Estimates from a network trained on simulations for possibly hypothetical materials (not simulated directly):

ML-r²SCAN gives As as a dilute alloying solute in bcc Mo a ΔH_sol (elemental solute reference) of 0.46 eV.
ML-r2SCAN+U gives FeTeO3 (Pnma) a hole effective mass of 6.4 m_0.
ML-r2SCAN with hybrid band edges gives the amorphous Sc2O3/InP interface (remark: a learned potential made the glass; this method failed a lab check) a ΔEc (insulator relative to the semiconductor) of 2.53 eV.
ML-r²SCAN gives MoLi5O4N (Cmc2_1) a clamped-ion dielectric permittivity ε(∞) of 3.45.
ML-r2SCAN with HSE06 band edges gives C vacancy in Zn3Ag4CO7 (P31c) (in the growth that favours it most) (remark: further charges may be stable) an energy of defect formation with the Fermi level at the gap centre of 3.89 eV.
ML-PBEsol gives a (101)-oriented surface of TaHf5Ge4 (P4/m) a workfunction of 4.07 eV.
ML-r²SCAN predicts that ErTa3Ti6In6 (R3) has an E_f of -0.18 eV per atom.
ML-HSE06 predicts that the point defect Rb_i in AuK2RbO2 (Pnnm) (remark: further charges may be stable) has a (0/+) donor level above the valence band of 2.83 eV.
ML-r2SCAN+rVV10 gives Li5KS3 (Imm2) an E_f of -1.44 eV per atom.
ML-r2SCAN+rVV10 predicts that Cmcm HfGe2(021) on P4/nmm LaOCl(001) (remark: this method failed a lab check) has a W_sep of 0.28 J m⁻².
ML-r2SCAN+rVV10 gives RhLuSr2O6 (P2_1/c) an estimated band gap Eg of 0.00 eV.
ML-r2SCAN+rVV10 gives a film of NiSi2(111) on RuAl(111) (remark: this method failed a lab check) a W_sep of 4.86 J m⁻².
an ML model of a dielectric-dependent hybrid+SOC gives the K0.5Ag0.5NbO3–AgNbO3 heterointerface on AgNbO3(001) (remark: this method failed a lab check) a ΔEc (second layer relative to the first layer) of -0.02 eV.
ML-r2SCAN+rVV10 gives the (0001) surface of RbLiZn2As2 (P-3m1) an ionisation energy of 1.28 eV.
ML-r²SCAN gives TcGe (P2_1) an estimated band gap Eg of 0.00 eV.
ML-r2SCAN+rVV10 gives amorphous germanium-silicon-tellurium (26 at.% Ge, 14 at.% Si and 60 at.% Te) (remark: a learned potential made the glass) a formation energy per atom of 0.04 eV per atom.
ML-HSE06+SOC predicts that the GaN–Mg0.3125Cd0.0625Zn0.625O heterointerface on GaN(0001) (remark: this method failed a lab check) has a ΔEv (first layer relative to the second layer) of 0.17 eV.
ML-r²SCAN predicts that PdRb3H5 (P4/mbm) has a clamped-ion dielectric permittivity ε(∞) of 2.96.
ML-HSE06 gives ScZnAgF6 (P-31c) an estimated band gap Eg of 4.82 eV.
ML-r²SCAN predicts that V3Rh/amorphous ZrO2 (remark: a learned potential made the glass; this method failed a lab check) has an effective work function of 4.05 eV.
ML-r2SCAN+rVV10 predicts that a-Al-Mg-Si-O (cation ratio Al:Mg:Si = 62:30:8) (remark: a learned potential made the glass) has a formation energy per atom of -3.13 eV per atom.
ML-r²SCAN predicts that ordered Hf0.5Ti1.5N (Pbcn) has a K0 of 199 GPa.
ML-r2SCAN+rVV10 gives a film of InNbO4(010) on InGaN2(110) [wurtzite (10-10)] (remark: this method failed a lab check) a W_sep of 1.80 J m⁻².
ML-r²SCAN gives RhAl2 (Fd-3m) an ωp of 3.17 eV.
ML-r2SCAN+rVV10 gives YCu2Ge2 (I4/mmm) a G-modulus of 64 GPa.
ML-r2SCAN+rVV10 predicts that a film of Y3TaO7(100) on cubic C(111), coincidence cell 3 (remark: this method failed a lab check) has a W_sep of 1.77 J m⁻².
ML-r²SCAN gives the (20-1) surface of Sr4PtIn (C2/c) an E_surf of 0.49 J m⁻².
ML-r²SCAN predicts that Ag3CuZn5TiY (I-42m) has a G-modulus of 32.4 GPa.
ML-r2SCAN+rVV10 gives amorphous germanium-tellurium (28 at.% Ge and 72 at.% Te) (remark: a learned potential made the glass) a formation energy per atom of 0.07 eV per atom.
ML-HSE06+SOC gives the AlAs0.3125P0.6875–GaAs heterointerface on GaAs(110) (remark: this method failed a lab check) a ΔEc (second layer relative to the first layer) of 0.12 eV.
ML-r2SCAN+rVV10 with HSE06 band edges predicts that Ba2PdF6(100) with a Li2O(111) overlayer, coincidence cell 2 has a ΔEv (film relative to the substrate) of 1.69 eV.
ML-HSE06 gives SnLi4KSb3 (P2_1/c) an estimated band gap Eg of 0.56 eV.